A fitted model's guesses for materials that may not exist:

[ML-DFT-r2SCAN] BaSiNiBi4Au in P-3m1: wavelength (dip in reflectance) = 501 nm
[ML-DFT-r2SCAN] Ca2Y3Si3GePt in P-6: transverse sound speed = 2.99 km/s
[ML-r2SCAN+rVV10] MgI2(0001) (P-3m1) on Rb2PtS2(001) (Immm): interface dipole = 0.73 eV
[ML-r2SCAN+rVV10] O2H8BiGeNS4 in P21: estimated least direct gap with spin-orbit coupling = 2.14 eV